monoclinic Cs₂HfSnTe₄ (P2/m)
functional: ML-r2SCAN shifted to the HSE06 gap+SOC
refractive index n (λ → ∞): 3.4

Y$_{2}$Zn$_{3}$Ge (Pmm2)
functional: ML-r2SCAN meta-GGA
cohesive energy per atom: 3.3 eV/atom

Ag$_{2}$Mo$_{2}$WO$_{10}$ (Cc)
functional: ML-r2SCAN+U
longitudinal wave velocity: 4.0 km s⁻¹

Fe(110)/YF$_{3}$(111) interface
functional: ML-r2SCAN+rVV10
interfacial spacing d: 1.9 Å

SrB$_{4}$In$_{3}$ (P4/mmm)
functional: ML-r2SCAN meta-GGA
DOS at the Fermi level (SOC included): 0.24 per eV per atom

Ni6PoO8 (Fm-3m)
functional: ML-r2SCAN+U
energy separation to the next valence band of the same spin: 0.24 eV

Ti$_{3}$MnNiIrW$_{2}$ (P1)
functional: ML-r2SCAN meta-GGA
formation energy per atom including spin-orbit coupling: -0.3 eV/atom

Ir$_{3}$Ge$_{2}$ (Pnma)
functional: ML-r2SCAN meta-GGA
absorptive part ε$_{2}$ of the complex permittivity for 633 nm light: 23